Approximate values from a learned model for materials that may not exist:

Calculations on Tl(0001) in contact with C-ended MoC(0001) with ML-r2SCAN+rVV10 (remark: this method failed a lab check) yield a work of separation of 2.1 J/m².
Calculations on TiN(001) on Al2O3(0001) (corundum structure) with ML-r2SCAN+rVV10 (remark: this method failed a lab check) yield a work of separation of 1.1 J/m².
Calculations on Ta(110) on InTaO4(010) (wolframite structure) with ML-r2SCAN+rVV10 (remark: this method failed a lab check) yield a work of separation of 2.8 J/m².
With ML-r2SCAN+rVV10, we obtain for Pd(111) on TaN-ended TaN(10−11) (tungsten carbide structure) (remark: this method failed a lab check) a work of separation of 3.8 J/m².
With ML-r2SCAN+rVV10, we obtain for CuAu(101) in contact with Li₂O(110) (remark: this method failed a lab check) a work of separation of 1.0 J/m².
With ML-r2SCAN+rVV10, we obtain for Mg(0001) on YF3(111) (β-YF3 structure) (remark: this method failed a lab check) a work of separation of 0.5 J/m².
Calculations on Re(0001) on Mo-ended MoB2(0001) (rhombohedral MoB2 structure) with ML-r2SCAN+rVV10 (remark: this method failed a lab check) yield a work of separation of 5.6 J/m².
Calculations on Co(0001) on Mo5Si3(101) (W5Si3 structure) with ML-r2SCAN+rVV10 (remark: this method failed a lab check) yield a work of separation of 4.3 J/m².